Estimates, from a fitted model

# ML-estimated thermal conductivity [W/m·K]; ML-estimated CTE [10⁻⁶/K]; ML-estimated bulk modulus [GPa]; ML-estimated volume per atom [Å³]; ML-estimated Debye temperature Θ_D [K]
BaNi1.89Cr0.11As2, 11.9 15 66 19.9 238
Nb3Ni3Bi4 (space group I-43d, No. 220), 3.43 12 99 19.8 235
K3Bi2I6Cl3, 0.276 32 14.2 39 126
Y3Ge6N11, 8.8 4.8 147 13.1 535
Ga1.7Cu0.5S2.5, 3.45 9 69 20 334
Sn0.34Ca0.66S, 1.64 15 54 24 321
NiPtSb, 21.4 12 166 15.9 252
Nd0.01Ce0.99O2, 10.9 12 208 13.3 454